Machine-learning estimates, not calculations

m-hafnium oxide, yttrium–cobalt defect pair (Y_Hf–Co_i) | ML-estimated HSE06 | binding energy (positive if they attract) (Y_Hf(-1) + Co_i(+3) → Y_Hf–Co_i(+2)) 0.94 eV
cuprite (cuprous oxide), aluminum–beryllium defect pair (Al_Cu–Be_Cu) | surrogate HSE06 | binding energy (positive if they attract) (Fermi level at mid-gap) -0.08 eV
HfSiO4 (I41/amd), Mg on Hf's site next to interstitial vanadium (V, which isn't a vacancy) | ML-HSE06 | binding energy (positive if they attract) (Mg_Hf(-2) + vanadium_i(0) → Mg_Hf–vanadium_i(-2)) 0.56 eV
ZrSiO4 (I41/amd), In on Si's site next to Zn on Si's site | estimated HSE06 | binding energy (positive if they attract) (between neutral defects) 0.61 eV
Ge (germanium), boron–carbon defect pair (B_Ge–C_i) | ML-HSE06 | binding energy (positive if they attract) (Fermi level at the valence band's top) 1.3 eV
3C-SiC (F-43m), Ca on C's site next to S on C's site | ML-predicted HSE06 | binding energy (positive if they attract) (Ca_C(0) + S_C(+2) → Ca_C–S_C(+2)) 0.51 eV
wurtzite beryllium oxide, cadmium–carbon defect pair (Cd_Be–C_i) | ML-estimated HSE06 | binding energy (positive if they attract) (Cd_Be(0) + C_i(0) → Cd_Be–C_i(0)) 0.9 eV
zinc-blende GaSb (F-43m), Mo on Ga's site next to interstitial Cl | ML-HSE06 | binding energy (positive if they attract) (Mo_Ga(0) + Cl_i(+1) → Mo_Ga–Cl_i(+1)) 0.42 eV
InGaZnO4 (P2/m), Cd on In's site next to interstitial O, an ordered alloy | ML-estimated HSE06 | binding energy (positive if they attract) (Fermi level at the valence band's top) 0.36 eV
zinc-blende GaAs (F-43m), B on Ga's site next to P on As's site | ML-predicted HSE06 | binding energy (positive if they attract) (B_Ga(0) + P_As(0) → B_Ga–P_As(0)) -0.12 eV
monoclinic zirconia, niobium–carbon defect pair (Nb_Zr–C_i) | estimated HSE06 | binding energy (positive if they attract) (Nb_Zr(+1) + C_i(+4) → Nb_Zr–C_i(+5)) -0.32 eV
bixbyite indium oxide, potassium–zirconium defect pair (K_In–Zr_In) | estimated HSE06 | binding energy (positive if they attract) (K_In(0) + Zr_In(+1) → K_In–Zr_In(+1)) 0.36 eV
θ-Al2O3 (C2/m), Si on Al's site next to interstitial Cl | estimated HSE06 | binding energy (positive if they attract) (between neutral defects) 3.15 eV
ZnSe (zinc selenide), scandium–tin defect pair (Sc_Zn–Sn_Zn) | ML-HSE06 | binding energy (positive if they attract) (between neutral defects) 0.21 eV
cubic Y2O3 (Ia-3), La on Y's site next to interstitial Be | ML-predicted HSE06 | binding energy (positive if they attract) (Fermi level at mid-gap) 0.06 eV
HfZrO4 (HZO) (Pc), boron–carbon defect pair (B_Hf–C_O), an ordered alloy | ML-predicted HSE06 | binding energy (positive if they attract) (B_Hf(-1) + C_O(+2) → B_Hf–C_O(+1)) 3.26 eV
β-gallium oxide, arsenic–scandium defect pair (As_Ga–Sc_Ga) | surrogate HSE06 | binding energy (positive if they attract) (As_Ga(+2) + Sc_Ga(0) → As_Ga–Sc_Ga(+2)) 0.1 eV
zinc-blende InP (F-43m), F on P's site next to N on P's site | ML-HSE06 | binding energy (positive if they attract) (F_P(+2) + N_P(0) → F_P–N_P(+2)) 0.23 eV
c-boron arsenide, chlorine–indium defect pair (Cl_As–In_B) | ML-predicted HSE06 | binding energy (positive if they attract) (Cl_As(0) + In_B(0) → Cl_As–In_B(0)) 0.98 eV
Si (silicon), oxygen–manganese defect pair (O_Si–Mn_i) | ML-estimated HSE06 | binding energy (positive if they attract) (O_Si(0) + Mn_i(+1) → O_Si–Mn_i(+1)) 2.08 eV
sinoite (disilicon dinitride oxide), aluminum–indium defect pair (Al_Si–In_Si) | estimated HSE06 | binding energy (positive if they attract) (Al_Si(-1) + In_Si(0) → Al_Si–In_Si(-1)) 0.29 eV
AlN (aluminum nitride), tantalum–tantalum defect pair (Ta_Al–Ta_Al) | surrogate HSE06 | binding energy (positive if they attract) (between neutral defects) 1.39 eV
A-type lanthanum oxide, calcium–rhenium defect pair (Ca_La–Re_La) | ML-HSE06 | binding energy (positive if they attract) (Ca_La(-1) + Re_La(+3) → Ca_La–Re_La(+2)) 0.58 eV
tungstenite (tungsten disulfide) (P6_3/mmc), sodium–selenium defect pair (Na_W–Se_S) | estimated HSE06 | binding energy (positive if they attract) (Na_W(-1) + Se_S(0) → Na_W–Se_S(-1)) 0.27 eV
GaN (gallium nitride), iron–copper defect pair (Fe_Ga–Cu_i) | ML-HSE06 | binding energy (positive if they attract) (Fermi level at the conduction band's bottom) 1.1 eV
hexagonal boron nitride, beryllium–zirconium defect pair (Be_B–Zr_B) | estimated HSE06 | binding energy (positive if they attract) (Fermi level at the conduction band's bottom) -0.28 eV
ZnO (zinc oxide), molybdenum–selenium defect pair (Mo_Zn–Se_O) | ML-predicted HSE06 | binding energy (positive if they attract) (Mo_Zn(+3) + Se_O(0) → Mo_Zn–Se_O(+3)) 0.05 eV
rutile (titanium dioxide), lanthanum–lutetium defect pair (La_Ti–Lu_Ti) | ML-HSE06 | binding energy (positive if they attract) (Fermi level at the host's own trapped hole's level) 0.27 eV
GaP (gallium phosphide), yttrium–carbon defect pair (Y_Ga–C_i) | ML-predicted HSE06 | binding energy (positive if they attract) (Y_Ga(0) + C_i(+2) → Y_Ga–C_i(+2)) 0.48 eV
low quartz (silica), beryllium–nitrogen defect pair (Be_Si–N_O) | ML-estimated HSE06 | binding energy (positive if they attract) (Be_Si(0) + N_O(+1) → Be_Si–N_O(+1)) 3.59 eV
tetragonal SrTiO3 (I4/mcm), C on Ti's site next to K on Sr's site | estimated HSE06 | binding energy (positive if they attract) (between neutral defects) 0.46 eV
C (carbon) (Fd-3m), nitrogen–beryllium defect pair (N_C–Be_i) | surrogate HSE06 | binding energy (positive if they attract) (N_C(0) + Be_i(+1) → N_C–Be_i(+1)) 2.28 eV